Estimates for ideal, clean interfaces

{"formula": "Im-3m Ta(110) on Fm-3m Cs2SnCl6(111)", "xc": "ML-predicted r²SCAN+rVV10", "remark": "this method failed a lab check: work of separation", "work of separation (WoS) [J m-2]": 1.86}
{"formula": "ZrPtGe(100) [Pnma] on RuGa2(111) [Fddd]", "xc": "ML-predicted r²SCAN+rVV10", "remark": "this method failed a lab check: work of separation", "work of separation (WoS) [J m-2]": 3.48}
{"formula": "Cu2HgSiS4(110) [Pmn2_1] on SnO2(100) [P4_2/mnm]", "xc": "ML-predicted r²SCAN+rVV10", "work of separation (WoS) [J m-2]": 0.39}
{"formula": "CoGe(001) [C2/m] on Ir2P(100) [Fm-3m]", "xc": "ML-predicted r²SCAN+rVV10", "work of separation (WoS) [J m-2]": 4.41}
{"formula": "BiInO3(010) [Pna2_1] on NbFeSb(110) [F-43m]", "xc": "ML-predicted r²SCAN+rVV10", "work of separation (WoS) [J m-2]": 2.37}
{"formula": "Cr3Si(110) [Pm-3n] on Nb3Te4(10-10) [P6_3/m]", "xc": "ML-predicted r²SCAN+rVV10", "work of separation (WoS) [J m-2]": 3.01}
{"formula": "LuS(100) [Fm-3m] on Ti3InN(100) [Pm-3m]", "xc": "ML-predicted r²SCAN+rVV10", "work of separation (WoS) [J m-2]": 1.69}
{"formula": "TiSe(10-10) [P6_3/mmc] on InBi(001) [P4/nmm]", "xc": "ML-predicted r²SCAN+rVV10", "work of separation (WoS) [J m-2]": 0.49}
{"formula": "Rh(110) [Fm-3m] on Sr2NI(0001) [R-3m]", "xc": "ML-predicted r²SCAN+rVV10", "remark": "this method failed a lab check: work of separation", "work of separation (WoS) [J m-2]": 0.8}
{"formula": "NiMnSb(111) [F-43m] on AuSn(0001) [P6_3/mmc]", "xc": "ML-predicted r²SCAN+rVV10", "work of separation (WoS) [J m-2]": 2.98}
{"formula": "TaAs2(20-1) [C2/m] on Ac2O3(0001) [P-3m1]", "xc": "ML-predicted r²SCAN+rVV10", "remark": "this method failed a lab check: work of separation", "work of separation (WoS) [J m-2]": 1.36}
{"formula": "Hf2S(10-12) [P6_3/mmc] on Nd2O3(0001) [P-3m1]", "xc": "ML-predicted r²SCAN+rVV10", "remark": "this method failed a lab check: work of separation", "work of separation (WoS) [J m-2]": 1.91}